Estimates, from a fitted model

Columns: ML-estimated Debye temperature θ_D [K]; ML-estimated formation enthalpy [eV/atom]
LaGe3 = 288 -0.58
Nb20.4Co5.65Ru0.05Si3.9 = 412 -0.32
I0.8372Ti0.0728Se2 = 132 -0.11
Ir5PAl2 = 294 -0.63
YTlPt = 190 -0.85
BaYCuS3 = 286 -1.96
Hf0.55Ta0.45 = 159 -0.04
Al2Ni3 = 475 -0.55
KLaGeSeS2 = 210 -1.50
Mo0.97Re0.03 = 450 -0.01
LaNiAl2 = 342 -0.58
Dy3S2Se2 = 254 -2.24
Fe0.62Ni0.38 = 370 -0.03
YS3 = 296 -1.63
W5GeC2 = 380 -0.02
Ba0.8366Sr0.0534Ni4P12 = 500 -0.47
HoAgAs2 = 255 -0.80
Ho7V3 = 192 0.01
BaZr6Ni2N10 = 488 -1.43
SrZnSn = 262 -0.52
GaSbSe3 = 180 -0.48
Na2ZnO2 = 415 -1.64
Mn3Bi2 = 166 -0.03
Sb14Ir3 = 247 -0.27
Nb4Ni3Te16 = 180 -0.39
Li2Pd2CoIrSi2 = 372 -0.62
Zr2Cu0.8Fe0.2 = 248 -0.15
Mn7V3 = 445 -0.20
Tm1.9Mn0.1O3 = 401 -3.87
ZnGaCu2 = 286 -0.12
ErPtSb = 256 -1.27
TaHfSe = 262 -0.87